# Values estimated by a neural network for real and hypothetical materials

[ML-r2SCAN] Cu3In(PO3)2 (R-3): cohesive energy = 4.7 eV/atom
[ML-r2SCAN] S2PtAl3 (R-3m): net magnetic moment = 0.00 μB per atom
[ML-r2SCAN+rVV10] Mg6TiZn3Te2O15 (Pmm2): Young's modulus = 139 GPa
[ML-r2SCAN+rVV10] BaSr2Al2Sb4 (C2/m): cohesive energy with spin-orbit coupling = 3.6 eV/atom
[ML-r2SCAN+rVV10] AgCr2S4 (Fd-3m): spin polarisation at Fermi level = 66 %
[ML-r2SCAN] Sc2Cu3Si (P6_3/mmc): elastic constant (C13) = 70 GPa
[ML-r2SCAN] Pt6InAl (P-3): resistivity times mean free path along worst axis = 14 ×10⁻¹⁶ Ω m²
[ML-HSE06] FrMnBr3 (Pnma), (101)-oriented surface, from the bulk band edges: electron affinity = 2.2 eV
[ML-r2SCAN] Hf3Zn2Ca (P4/mmm): bulk over shear modulus = 1.9
[ML-r2SCAN] Sr3Rh7Sn2 (R-3m): isochoric specific heat at 298 K = 0.24 J/(g K)
[ML-r2SCAN+U] Rb2CoH4 (I4/mmm), 300 K: frequency below which heat is carried (50%) = 43 cm-1
[ML-r2SCAN+U] Ca2Ta2Mn3SnO14 (P4mm): elastic constant (C33) = 296 GPa
[ML-r2SCAN] CaSr2Cu3 (Fdd2): absorption of a small sphere in water (400 to 700 nm) = 39 μm²/μm³
[ML-r2SCAN] CaBiO2F (P2_1/m), 300 K: heat capacity weighted anharmonic linewidth percent of frequency = 3.7
[ML-r2SCAN+U] BaTi2(P2O7)2 (P-1): elastic constant (C33) = 104 GPa
[ML-r2SCAN+rVV10] SrSb2O4 (Cmcm): cohesive energy with spin-orbit coupling = 4.6 eV/atom